Estimates from a network trained on simulations for possibly hypothetical materials (not first-principles results)

We ran ML-DFT-r2SCAN on Ge1 Mg1 Ru1 in I4mm and found that its plasma frequency is 1.05 eV.
When B₂O₃(011̄1) covered by Rh(001) is calculated with ML-r2SCAN+rVV10 (remark: this method failed a lab check), the work of separation is 0.59 J/m².